Estimates for ideal, clean interfaces

{"formula": "Pm-3n V3Sb(100) on R-3c AlF3(01-12)", "xc": "surrogate r2SCAN+rVV10", "remark": "this method failed a lab check: work of separation", "work of separation [J m-2]": 1.17}
{"formula": "monoclinic BiO2(100) covered by cubic AlP(110)", "xc": "surrogate r2SCAN+rVV10", "work of separation [J m-2]": 1.76}
{"formula": "cubic NiMnSb(110) covered by bct In(110)", "xc": "surrogate r2SCAN+rVV10", "work of separation [J m-2]": 1.53}
{"formula": "hexagonal NbSi2(10-10) covered by cubic MgPd(110)", "xc": "surrogate r2SCAN+rVV10", "work of separation [J m-2]": 2.44}
{"formula": "tetragonal PtS(112) covered by cubic YP(100)", "xc": "surrogate r2SCAN+rVV10", "remark": "this method failed a lab check: work of separation", "work of separation [J m-2]": 1.7}
{"formula": "monoclinic Y2Si2O7(110) covered by monoclinic Ba2Bi2O5(10-1)", "xc": "surrogate r2SCAN+rVV10", "work of separation [J m-2]": 0.86}
{"formula": "B1 MgO(100) covered by trigonal Ta2C(10-10)", "xc": "surrogate r2SCAN+rVV10", "remark": "this method failed a lab check: work of separation", "work of separation [J m-2]": 1.7}
{"formula": "TaN(10-10) (P-62m) covered by rhombohedral Ti2O3(0001)", "xc": "surrogate r2SCAN+rVV10", "work of separation [J m-2]": 3.46}